Output of a DFT surrogate for materials that may not exist (not calculations):

Compound & Functional & Conduction offset (film less substrate) [eV] \\
\hline
film of CaO2H2 (0001) on KCl (100), coincidence cell 2 & ML-r2SCAN+rVV10 with HSE06 band edges & 0.06 \\